| Crystal | Symmetry | Theory | Interband ε2 (3 eV) |
|---|---|---|---|
| Mg₃Mn₃Zn₂B | P6̄2m, No. 189 | ML-r2SCAN | 12.0 |
| Y₂FeBiSi | P4/mmm, No. 123 | ML-r2SCAN | 14.7 |
| Ca₂MgPd₃Ga₄ | P4̄m2, No. 115 | ML-r2SCAN | 4.33 |
| SrGa5 | P6/mmm | ML-r2SCAN | 12.0 |
| Y8C3OSe4 | Pm-3m | ML-r2SCAN | 5.29 |
| V₄CoSiNi₂ | C2, No. 5 | ML-r2SCAN | 21.8 |
| Pt2Mg3Zr | P-3m1 | ML-r2SCAN+rVV10 | 10.7 |
| HfWRu₂ | P4/mmm, No. 123 | ML-r2SCAN | 26.1 |